Values estimated by a neural network for possibly hypothetical materials (not calculations):

ML-r²SCAN+rVV10 run on MgSc2TiS6 (space group No. 148) finished: estimated band gap E_g = 1.12 eV
ML-r²SCAN+rVV10 run on rhombohedral RbTmO2(0001) on top of fcc gold(100) (remark: this method failed a lab check) finished: interface separation energy = 0.59 J/m2
ML-r²SCAN+rVV10 run on ZrO2-HfO2-P2O5 glass (molar ratio 70.3:21.6:8.1) (remark: a learned potential made the glass) finished: elastic modulus (E) = 120 GPa
ML-r2SCAN meta-GGA run on HfO2-TiO2-ZrO2 glass (molar ratio 64:21:15) (remark: a learned potential made the glass) finished: static dielectric constant = 21.6
ML-r²SCAN+rVV10 on a learned potential's paths run on aluminum (Al) (space group No. 166), Al_i migration, path: the easiest finished: E_m = 0.13 eV
ML-r²SCAN+rVV10 run on tetragonal hafnium dihydride (101) on top of rhombohedral Te4O9(0001) (remark: this method failed a lab check) finished: interface separation energy = 2.36 J/m2
ML-r²SCAN with hybrid band edges run on AlGaAs2/amorphous B0.8Si0.2O1.6 interface (remark: a learned potential made the glass; this method failed a lab check) finished: conduction band step from AlGaAs2 to B0.8Si0.2O1.6 = 3.37 eV
ML-r2SCAN meta-GGA run on Sc2Zn3Ge3(10-10) slab (space group No. 193) finished: work function = 4.26 eV
ML-r²SCAN+rVV10 with HSE06 band edges run on platinum(111)/Al2SiO5(101) stack finished: n-type SBH = 3.68 eV
ML-r2SCAN meta-GGA run on Sn2Ge(010) slab (space group No. 12) finished: γ_surf = 0.80 J/m2
ML-r²SCAN+rVV10 run on beryllium(0001)/V-terminated vanadium aluminum carbide (0001) stack (remark: this method failed a lab check) finished: work of interfacial separation per unit area = 4.73 J/m2
ML-r2SCAN meta-GGA run on ordered Cs0.5Na0.5I(110) slab (space group No. 36) finished: γ_surf = 0.13 J/m2
ML-r²SCAN+rVV10 run on cubic cesium hydride (100) on top of rock-salt gadolinium antimonide (100) (remark: this method failed a lab check) finished: interface separation energy = 0.56 J/m2
ML-r²SCAN with HSE06 band edges run on cadmium(II) sulfide (CdS) (space group No. 225), Nd_Cd defect, growth conditions giving the lowest defect formation energy (remark: further charges may be stable) finished: ΔH_f (E_F = E_VBM + E_g/2) = -0.78 eV
ML-r2SCAN meta-GGA run on Cs2HfO3 (space group No. 36), neutral V_Hf defect, Hf-rich finished: formation energy = 13.73 eV
ML-r²SCAN with HSE06 band edges run on Sr2TeCl2 (space group No. 139), Br_Te defect, growth conditions giving the lowest defect formation energy (remark: further charges may be stable) finished: ΔH_f (E_F = E_VBM + E_g/2) = -0.52 eV